Estimates for ideal, clean interfaces

1. I4/mmm La₂BiO₂ (103) with a Fm3̄m niobium nitride (100) overlayer: ML-predicted r²SCAN+rVV10 work of separation per unit area 1.4 J m-2
2. P6₃mc beryllium oxide (101̄0) with an Im3̄m vanadium (100) overlayer: ML-predicted r²SCAN+rVV10 (remark: this method failed a lab check: work of separation) work of separation per unit area 1.2 J m-2
3. P4₂/mnm titanium dioxide (110) with a P3̄m1 Co₂AlSi₂ (112̄0) overlayer: ML-predicted r²SCAN+rVV10 (remark: this method failed a lab check: work of separation) work of separation per unit area 1.3 J m-2
4. P6₃/mmc Ru₂B₃ (101̄0) with a R3̄m PdCoO₂ (011̄2) overlayer: ML-predicted r²SCAN+rVV10 work of separation per unit area 3.2 J m-2